Approximate values from a learned model for real and hypothetical materials (not calculations).

[ML-r²SCAN+rVV10] Fe9Co15Ni6Ge10 in P4/mmm, no. 123: bulk modulus = 203 GPa
[an ML model of a learned potential] a-Mg0.87Sr0.13Ox: density = 3.21 g/cm³
[ML-DFT-r2SCAN] Ag5SbSe4 in Immm: estimated band gap = 0.00 eV
[ML-DFT-r2SCAN] Nb2Co5Cu4Pd5 in P4mm: plasma frequency = 3.29 eV